Estimates from a network trained on simulations for known or invented materials (not calculations)

[an ML model of a dielectric-dependent hybrid with spin–orbit coupling] junction between SrZrxSn1−xO3 (x = 0.75) and NaSbO3, pseudomorphic on BaTiO3(001) (remark: this method failed a lab check): E_v(first layer) - E_v(second layer) = 0.06 eV
[an ML model of a dielectric-dependent hybrid with spin–orbit coupling] β-Al1.25In0.25Ga0.5O3/β-Al1.5In0.5O3 on β-Ga2O3(010) (remark: this method failed a lab check): E_v(first layer) - E_v(second layer) = 0.09 eV
[an ML model of a dielectric-dependent hybrid with spin–orbit coupling] junction between KNbxSb1−xO3 (x = 0.5) and Ba0.5Sr0.5Sn0.75Ge0.25O3, pseudomorphic on BaTiO3(001) (remark: this method failed a lab check): E_v(first layer) - E_v(second layer) = -0.04 eV
[an ML model of a dielectric-dependent hybrid with spin–orbit coupling] Ba0.5Sr0.5Zr0.5Ti0.5O3/LaScO3 on LaScO3(001) (remark: this method failed a lab check): E_v(first layer) - E_v(second layer) = -0.04 eV